A fitted model's guesses for possibly hypothetical materials:

tetragonal Ti2V (I4/mcm) by ML-DFT-r2SCAN -> estimated band gap 0.00 eV
La6Si12Sn18Ir2Rh (R-3m) by ML-DFT-r2SCAN -> estimated band gap 0.00 eV
monoclinic Ba3CaSnN4 (C2) by ML-DFT-r2SCAN -> estimated band gap 1.41 eV
InCSeO3F3 (P-1) by ML-r2SCAN+rVV10 -> estimated band gap 3.97 eV
triclinic TlIn4I5 (P-1) by ML-r2SCAN+rVV10 -> estimated band gap 1.49 eV
orthorhombic La5Ge4 (Pnma) by ML-DFT-r2SCAN -> estimated band gap 0.00 eV
rhombohedral B2O2S (R-3c) by ML-r2SCAN+rVV10 -> estimated band gap 4.33 eV
tetragonal Ba4ZrO6 (I4/mmm) by ML-r2SCANh -> estimated band gap 3.93 eV
Ti18Be7FeB5C18 (Cmm2) by ML-DFT-r2SCAN -> estimated band gap 0.00 eV
triclinic SrHfO2(TeO3) (P-1) by ML-DFT-r2SCAN -> estimated band gap 3.82 eV
Sr2Sb (Fm-3m) by ML-DFT-r2SCAN -> estimated band gap 0.00 eV
Li8C7N12 (C2/m) by ML-DFT-r2SCAN -> estimated band gap 3.88 eV